Estimated by a model fitted to DFT

crystal, symmetry, system, method, result
Si2N2O, Cmc21, (Sc_Si + Al_Si) complex, surrogate hybrid DFT (HSE06), "complex binding energy (neutral pair from neutral constituents, positive = bound) 0.49 eV"
InP, -, (Sc_In + Lu_In) complex, ML-estimated hybrid DFT (HSE06), "complex binding energy (E_F at the VBM, positive = bound) -0.01 eV"